Si27.68Ta5.4Al0.68O58.95N7.29 glass
functional: ML-r2SCAN meta-GGA
remark: a learned potential made the glass
formation energy: -2.66 eV/atom

Cr3Ga3Tc3P2C (space group P-3m1, No. 164)
functional: ML-r2SCAN meta-GGA
ħω_p: 2.43 eV

cubic Laves phase ScNi2(110) deposited on TiSi2(111) [Fddd]
functional: ML-r2SCAN+rVV10
remark: this method failed a lab check
work of separation: 3.92 J/m²

Nb3Mg3N (space group P312, No. 149)
functional: ML-r2SCAN+rVV10
estimated band gap: 0.00 eV

hexagonal CuS(0001) on rock-salt KH(100)
functional: ML-r2SCAN+rVV10 with HSE06 band edges
remark: this method failed a lab check
Schottky barrier height for electrons: 1.76 eV

amorphous Ge43Sb32Se25
functional: ML-r2SCAN meta-GGA
remark: a learned potential made the glass
low-frequency dielectric constant: 28.9

X2 oxyorthosilicate-structured Y2SiO5(−111)–Nb(110) interface
functional: ML-r2SCAN+rVV10 with HSE06 band edges
Schottky barrier height for electrons: 2.20 eV

interface of SrSnO3 with KxAg1−xNbO3 (x = 0.5) grown on Ca0.5Pb0.5Sn0.5Ti0.5O3(001)
functional: an ML model of a dielectric-dependent hybrid+SOC
remark: this method failed a lab check
valence-band offset (SrSnO3 minus K0.5Ag0.5NbO3): -1.10 eV

SrNdGaO4 (001) (space group P4/nmm, No. 129)
functional: ML-r2SCAN meta-GGA
surface energy γ: 0.89 J/m²

Na4Li3Mo3O12Br (space group Imma)
functional: ML-r2SCAN meta-GGA
elastic shear modulus: 17.6 GPa

ordered CaSe0.25S0.75 (space group P212121, No. 19), Ca vacancy hopping, ion charge: 2, path: the easiest
functional: ML-r2SCAN+rVV10 on a learned potential's paths
migration energy barrier: 1.22 eV

interface of NaNbO3 with NaxAg1−xSbO3 (x = 0.5) grown on SrTiO3(001)
functional: an ML model of a dielectric-dependent hybrid+SOC
remark: this method failed a lab check
valence-band offset (NaNbO3 minus Na0.5Ag0.5SbO3): -0.78 eV